Neural-network predictions (not first-principles results):

crystal	symmetry	case	functional	ionization potential (IP) [eV]
Sr3PbS4(10-17) surface	R-3m, no. 166	from the bulk band edges	ML-DFT-HSE06	4.73
CuN3(101) surface	I4_1/amd, no. 141	from the bulk band edges	ML-r²SCAN+rVV10	4.83